# Learned estimates of DFT results (not calculations)

With ML-r²SCAN, we obtain for Cu3 Ga13 La2 Mg6 (space group No. 81) a states at Fermi level with spin-orbit coupling of 0.295 per eV per atom. Calculations on Co2 Mn1 Te6 (space group No. 12) with ML-r2SCAN+rVV10 yield a states at Fermi level with spin-orbit coupling of 0.368 per eV per atom. With ML-r²SCAN, we obtain for Ni1 Pt2 Sc6 Se3 (space group No. 12) a states at Fermi level with spin-orbit coupling of 0.540 per eV per atom. With ML-r²SCAN, we obtain for Ag1 Ca2 Hf3 Ni2 (space group No. 8) a states at Fermi level with spin-orbit coupling of 0.67 per eV per atom. Calculations on Au1 Ca3 Pd2 (space group No. 123) with ML-r²SCAN yield a states at Fermi level with spin-orbit coupling of 0.354 per eV per atom. With ML-r²SCAN, we obtain for Ca15Tb2Si9H9 (space group R-3m) a states at Fermi level with spin-orbit coupling of 0.217 per eV per atom. Calculations on In3Po3S8 (space group R-3m) with ML-r²SCAN yield a states at Fermi level with spin-orbit coupling of 0.210 per eV per atom. With ML-r²SCAN, we obtain for Ir9 La2 Y1 (space group No. 166) a states at Fermi level with spin-orbit coupling of 0.89 per eV per atom. Calculations on In1 Pt12 Zr3 (space group No. 123) with ML-r²SCAN yield a states at Fermi level with spin-orbit coupling of 0.289 per eV per atom. Calculations on Ca8 Pd2 Zn3 (space group No. 65) with ML-r²SCAN yield a states at Fermi level with spin-orbit coupling of 0.69 per eV per atom. With ML-r²SCAN, we obtain for BaSrAl4Ga4Pd2 (space group Cmm2) a states at Fermi level with spin-orbit coupling of 0.285 per eV per atom. With ML-r²SCAN, we obtain for Au6 Ca1 Ga3 (space group No. 1) a states at Fermi level with spin-orbit coupling of 0.321 per eV per atom. With ML-r²SCAN, we obtain for Pb2Al2S3 (space group P-3m1) a states at Fermi level with spin-orbit coupling of 0.148 per eV per atom. With ML-r²SCAN, we obtain for Cd7 Cu2 Sr8 Th6 (space group No. 12) a states at Fermi level with spin-orbit coupling of 0.75 per eV per atom. With ML-r²SCAN, we obtain for N1 Pt1 Ti1 Zr2 (space group No. 166) a states at Fermi level with spin-orbit coupling of 0.519 per eV per atom. Calculations on Al4 Ru1 Zn1 (space group No. 140) with ML-r²SCAN yield a states at Fermi level with spin-orbit coupling of 0.437 per eV per atom.